Estimates, from a fitted model

# ML-estimated band gap [eV]; ML-estimated formation enthalpy [eV per atom]; ML-estimated melting temperature [K]
Rb3.92Cs0.08Hf3S14: 2.6 -1.29 1138
Tb0.01Yb0.784Eu0.01Gd0.196AlO3: 4.0 -3.64 2190
KInSiS4: 3.4 -1.05 1093
NaNd2TaAg2O7: 3.1 -2.56 1600
Ba3ZrSn2Br0.27O8.73: 4.2 -2.94 2210
OGa2: 1.4 -1.06 828
monoclinic Y4SnSe4O4 (C2/m): 1.1 -2.67 1756
Li2Bi4O7: 2.7 -1.45 1083
Na0.1K0.9AsSe2: 1.9 -0.66 720
Gd0.2Bi1.8Ti2O7: 3.5 -2.51 1461
In0.9Ga1.1HgSe4: 1.7 -0.58 1134
Li2SnB3: 1.4 -0.23 1389
rhombohedral CrB(RuO3)2 (R3c): 1.2 -1.75 1688
Eu1.8Yb0.2O3: 4.2 -3.49 2394
Hf0.7Zr0.3O2: 5.2 -3.86 2828
NaCd4In5Te12: 1.3 -0.48 966
Cs2MnH9: 3.4 -0.12 553
NaGd(Te2O5)2: 3.8 -1.72 1122
cubic LaSr2NbO6 (Fm-3m): 4.0 -3.33 2455
Sn0.96Ge0.04S: 1.1 -0.51 1028
C2O3: 4.6 -0.96 343
BaZrS1.5Se1.5: 1.4 -2.00 1705
Sr6V9Se22O2: 0.55 -1.32 1218
Hg3Te2F2 (I213): 2.3 -0.84 752
YbCe0.98La0.02S3: 1.3 -2.30 1846
CsPb2F0.9Br4.1: 3.8 -1.46 745
Ba3Bi0.15Ga0.85Se4Cl: 2.5 -1.98 1467
LaGeS4Hg: 2.8 -1.15 1213
Tl2Se2Pt: 0.58 -0.34 957
La2AsCl11: 3.5 -1.81 634
orthorhombic FeAs2I9 (Pbca): 1.8 -0.20 450
Cs4FeS3: 2.1 -1.21 1098